Surrogate-model predictions

| Formula | System | Method | Remark | Result |
|---|---|---|---|---|
| monoclinic hafnium dioxide | P-for-Hf substitution next to an interstitial H atom | ML-HSE06 | shallow levels aren't counted | trap level Et − Ev (0/2−) 4.5 eV |
| α-quartz silicon dioxide | interstitial Sb (Sb_i) diffusion, q = +5 | estimated r2SCAN | - | migration barrier 1.47 eV |